Estimated by a model fitted to DFT

| crystal | method | remark | ideal work of separation [J m-2] |
|---|---|---|---|
| Sb2TeSe2 (0001)/Ba2BiSbO6 (0001) | estimated r2SCAN+rVV10 | - | 0.3 |
| monoclinic MoO2 (010)/PbTe (100) | estimated r2SCAN+rVV10 | this method failed a lab check: work of separation | 0.5 |
| CsAu (110)/cubic C (111) | estimated r2SCAN+rVV10 | - | 0.8 |
| HfW2 (100)/HfGe2 (010) | estimated r2SCAN+rVV10 | - | 4.7 |
| P-3m1 Sc2C(0001) on P63/mmc Ti3Al(0001) | estimated r2SCAN+rVV10 | - | 3.1 |
| Al (100)/InGaAs2 (001) [zincblende (100)] | estimated r2SCAN+rVV10 | this method failed a lab check: work of separation | 1.1 |
| Ti2AlN (0001)/LiNbO2 (0001) | estimated r2SCAN+rVV10 | this method failed a lab check: work of separation | 1.1 |
| PdHg (101)/CuAl (10-1) | estimated r2SCAN+rVV10 | - | 2.5 |
| NdHg (111)/Na4OI2 (001) | estimated r2SCAN+rVV10 | this method failed a lab check: work of separation | 0.4 |
| Ba3As2O8 (01-12)/Li2AgSb (110) | estimated r2SCAN+rVV10 | - | 0.8 |
| Hf2S (10-12)/MgAg (100) | estimated r2SCAN+rVV10 | - | 2.7 |
| film of W (110) on orthorhombic perovskite-type CaSnO3 (001) | estimated r2SCAN+rVV10 | this method failed a lab check: a work of adhesion's change between two substrates | 3.2 |
| NdZn (100)/HfB2 (11-20) | estimated r2SCAN+rVV10 | - | 3.7 |
| film of CuPd (110) on HfO2 (−111) (baddeleyite type) | estimated r2SCAN+rVV10 | this method failed a lab check: a work of adhesion's change between two substrates | 1.2 |
| Pm-3m Sc3InN(100) on P42/mnm TiO2(100) | estimated r2SCAN+rVV10 | this method failed a lab check: work of separation | 2.3 |
| VP (10-10)/SrGa4 (112) | estimated r2SCAN+rVV10 | - | 1.6 |
| RbIO3 (11-20)/c-BN (110) | estimated r2SCAN+rVV10 | - | 1.3 |
| Pd3Sn (111)/ScAl3 (100) | estimated r2SCAN+rVV10 | - | 3.2 |
| YAg (110)/4H SiC (11-20) | estimated r2SCAN+rVV10 | this method failed a lab check: work of separation | 2.6 |
| TaSi2 (0001)/Co2B (101) | estimated r2SCAN+rVV10 | - | 4.4 |
| fcc Co (110)/FeAl3Si2 (110) | estimated r2SCAN+rVV10 | - | 3.9 |
| CuAl2 (211)/Cu (111) | estimated r2SCAN+rVV10 | - | 2.9 |
| InGaAs2 (001) [zincblende (100)]/ZnSiAs2 (101) | estimated r2SCAN+rVV10 | - | 1.3 |
| Pnma Pt2Ge3(100) on P42/mnm ZnF2(100) | estimated r2SCAN+rVV10 | this method failed a lab check: work of separation | 0.6 |
| Nb3Ge (110)/CuBS2 (101) | estimated r2SCAN+rVV10 | this method failed a lab check: work of separation | 3.2 |
| ZrMo2 (110)/Nb3Te (110) | estimated r2SCAN+rVV10 | - | 6.4 |
| film of La (111) on rock salt-type HfN (110) | estimated r2SCAN+rVV10 | this method has passed no lab check, and failed one on pairs that react | 3.1 |
| Be (0001)/Ba2In2O5 (100) | estimated r2SCAN+rVV10 | this method failed a lab check: work of separation | 2.7 |
| NbGe2 (0001)/SmRh (110) | estimated r2SCAN+rVV10 | - | 2.9 |
| PdS (101)/CdF2 (110) | estimated r2SCAN+rVV10 | - | 0.8 |
| LiTl (110)/TaAs2 (20-1) | estimated r2SCAN+rVV10 | - | 1.5 |
| Pnma IrGe(101) on I41/amd Sn(100) | estimated r2SCAN+rVV10 | - | 1.9 |